Machine-learning estimates, not calculations

Q: What does ML-predicted HSE06 give for the Ag_Al substitutional defect adjacent to the Na interstitial in α-Al2O3 (remark: shallow levels aren't counted)?
A: The +2/+1 ionization level above the VBM is 0.08 eV.

Q: What does ML-estimated HSE06 give for a complex of B at a site normally held by Al and one W atom in place of a host Al atom at nearest-neighbour separation in wurtzite AlN (remark: shallow levels aren't counted)?
A: The -1/-2 level relative to the VBM is 5.35 eV.

Q: What does ML-HSE06 give for one W atom in place of a host Hf atom with W substituting for Hf as its nearest neighbour in ferroelectric orthorhombic HfO2 (remark: shallow levels aren't counted)?
A: The E(+3/+2) − E_VBM is 2.81 eV.

Task: estimate the estimated HSE06 result for the B_Si-P_O complex in α-quartz SiO2 (remark: shallow levels aren't counted).
Answer: thermodynamic charge transition level (-1/-2) from the valence band 5.84 eV

Q: What does estimated HSE06 give for Zn replacing a Ga atom paired with interstitial O in wurtzite GaN (remark: shallow levels aren't counted)?
A: The position of the 0/-1 level above the VBM is 1.26 eV.

Q: What does ML-estimated HSE06 give for the nearest-neighbour configuration of a single C atom replacing O and interstitial Li in cubic In2O3 (remark: shallow levels aren't counted)?
A: The transition level above valence band (+5/+3) is 1.87 eV.

Task: estimate the ML-estimated HSE06 result for Ag occupying one Ga site and one Sn atom in place of a host In atom side by side in crystalline InGaZnO4, with Ga and Zn ordered in rows (remark: shallow levels aren't counted).
Answer: location of ε(+2/+1) above the valence band edge 0.19 eV

Q: What does surrogate HSE06 give for Sb on Y's site next to Sr on Y's site in cubic Y2O3 in Ia-3 (remark: shallow levels aren't counted)?
A: The ε(+1/-1) above the valence band maximum is 3.44 eV.

Q: What does ML-estimated HSE06 give for the As_O-In_Mg pair in MgO in Fm-3m (remark: shallow levels aren't counted)?
A: The +5/+4 level relative to the VBM is 0.09 eV.

Task: estimate the estimated HSE06 result for a Be_Mo substitution paired with an extra, interstitial Be atom in 2H-MoS2 in P63/mmc (remark: shallow levels aren't counted).
Answer: position of the -1/-2 level above the VBM 1.4 eV

Task: estimate the ML-HSE06 result for the 1NN complex of an extra Cl atom between lattice sites with Sb occupying one Ga site in monoclinic Ga2O3 (remark: shallow levels aren't counted).
Answer: transition level for +2/+1 relative to the VBM 2.62 eV

Q: What does ML-estimated HSE06 give for B on C's site next to Ge on C's site in 3C-SiC (remark: shallow levels aren't counted)?
A: The thermodynamic charge transition level (0/-1) from the valence band is 1.2 eV.

Q: What does estimated HSE06 give for the C-on-O substitution next to the V_La defect in hexagonal La2O3 in P-3m1 (remark: shallow levels aren't counted)?
A: The E(+5/+3) − E_VBM is 0.96 eV.

Q: What does ML-HSE06 give for an extra, interstitial Cl atom beside Si replacing an As atom in zinc-blende GaAs (remark: shallow levels aren't counted)?
A: The 0/-2 ionization level above the VBM is 1.17 eV.

Task: estimate the surrogate HSE06 result for interstitial Cr next to interstitial Mn in diamond (remark: shallow levels aren't counted).
Answer: transition level above valence band (+1/0) 3.71 eV

Task: estimate the ML-estimated HSE06 result for Ga on O's site next to Ta on Ge's site in quartz-type GeO2 (remark: shallow levels aren't counted).
Answer: transition level above valence band (+5/+4) 0.08 eV

Q: What does ML-estimated HSE06 give for an empty Ti lattice site next to substitutional P on the O site in rutile TiO2 in P42/mnm (remark: shallow levels aren't counted)?
A: The energy of the +3/+1 transition above the valence band top is 1.65 eV.

Task: estimate the estimated HSE06 result for Si occupying one W site immediately neighbouring the Na_i defect in 2H-WSe2 (remark: shallow levels aren't counted).
Answer: 0/-1 charge-state transition energy above the VBM 0.3 eV

Q: What does ML-predicted HSE06 give for a nearest-neighbor pair of a Co_i interstitial and C in place of one Si atom in diamond cubic Si in Fd-3m (remark: shallow levels aren't counted)?
A: The thermodynamic +1/0 level above the valence band is 0.9 eV.

Task: estimate the ML-estimated HSE06 result for interstitial Cl next to interstitial F in wurtzite BeO in P63mc (remark: shallow levels aren't counted).
Answer: thermodynamic charge transition level (-1/-2) from the valence band 6.36 eV

Task: estimate the ML-predicted HSE06 result for Mg on the Zr sublattice as a nearest neighbour of Fe substituting for Hf in Hf0.5Zr0.5O2 in hafnia's polar orthorhombic form, with Hf and Zr in alternate (001) planes (remark: shallow levels aren't counted).
Answer: 0/-1 charge-state transition energy above the VBM 1.12 eV

Q: What does ML-predicted DFT-HSE06 give for a defect pair of vanadium in an interstitial position and a Zr vacancy in monoclinic zirconia in P2_1/c (remark: shallow levels aren't counted)?
A: The (3+/2+) level relative to the valence band maximum is 0.67 eV.

Q: What does surrogate HSE06 give for substitutional Y on the Si site and Cl substituting for O on neighbouring sites in sinoite (Si2N2O) (remark: shallow levels aren't counted)?
A: The location of ε(+2/+1) above the valence band edge is 0.03 eV.

Task: estimate the ML-HSE06 result for substitutional Sr on the Ga site and Ca at a site normally held by Ga side by side in CuAu-I ordered InGaAs2 in P-4m2 (an ordered alloy) (remark: shallow levels aren't counted).
Answer: (-1/-2) level measured from the valence band maximum 0.38 eV

Q: What does ML-predicted HSE06 give for P on Si's site next to Re on Zr's site in zircon, ZrSiO4 (remark: shallow levels aren't counted)?
A: The transition level above valence band (+1/0) is 5.11 eV.

Q: What does surrogate HSE06 give for a complex of a gallium atom occupying an oxygen site and a nickel atom at an interstitial site in HfSiO4 in I41/amd (remark: shallow levels aren't counted)?
A: The ε(-2/-3) referenced to the valence band edge is 6.03 eV.

Task: estimate the ML-predicted HSE06 result for Ga on S's site next to interstitial Cl in tungstenite (WS2) in P63/mmc (remark: shallow levels aren't counted).
Answer: thermodynamic charge transition level (0/-1) from the valence band 0.93 eV